ML estimates for known or invented materials

Calculations on crystalline HfAlN2 on amorphous ZrO2 with ML-DFT (r2SCAN) (remark: a learned potential made the glass; this method failed a lab check) yield an effective work function of 3.60 eV.
With ML-HSE06 + spin-orbit coupling, we obtain for the interface of MgSe0.6875S0.3125 with Al0.5In0.5As (substrate: InP(001)) (remark: this method failed a lab check) a VBO (MgS0.3125Se0.6875 − In0.5Al0.5As) of -1.73 eV.
Calculations on the (114) La2CrN3 surface (I4/mmm, No. 139) with an ML model of the study of adsorption in HSE06 (starting from r2SCAN's structures) yield a ΔE_H* (HSE06) of -0.93 eV.
With ML-DFT (r2SCAN), we obtain for Pd9AgZn2 (P4/mmm, No. 123) an ω_p of 5.20 eV.
With ML-r2SCAN with HSE06 band edges, we obtain for sodium at an interstitial site (Na_i) in CdZn4Se5 (I-4m2, No. 119) (at the allowed chemical potentials that minimize its formation energy) (remark: further charges may be stable) a formation energy (E_F = E_g/2) of 0.68 eV.
With ML-RPBE, we obtain for the (13-1) tin monosulfide surface (C2/m, No. 12) a RPBE adsorption energy of H of 1.05 eV.
With ML-DFT (r2SCAN), we obtain for the (110) MnFeGe surface (Pmmn, No. 59) a workfunction of 4.42 eV.
Calculations on La5Mg2AlCu2Re (P-4, No. 81) with ML-DFT (r2SCAN) yield a ΔH_f of -0.10 eV per atom.
Calculations on the (110) surface of Sr2V2O7 (Cmc21) (from the bulk band edges) with ML-hybrid DFT (HSE06) yield an ionization energy of 7.17 eV.
With ML-r2SCAN+rVV10, we obtain for amorphous In43Al39Sn11Zn7 oxide (remark: a learned potential made the glass) a formation energy E_f of -2.30 eV per atom.
With an ML model of a dielectric-dependent hybrid + spin-orbit coupling, we obtain for the interface of SrSnO3 with Na0.5K0.5TaO3 (substrate: GdScO3(001)) (remark: this method failed a lab check) a CBO (K0.5Na0.5TaO3 − SrSnO3) of -0.21 eV.
Calculations on sodium yttrium carbonate (C2/c, No. 15) with ML-DFT (r2SCAN) (remark: without LO-TO splitting) yield a highest optical phonon frequency at Γ of 1548 cm⁻¹.